Li3BiS3 (space group P213)
functional: ML-r2SCAN and r2SCAN+rVV10
electronic contribution to the dielectric constant: 5.68

Ta$_2$MoO$_8$ (space group P1, no. 1)
functional: ML-HSE06 hybrid DFT
electronic contribution to the dielectric constant: 4.43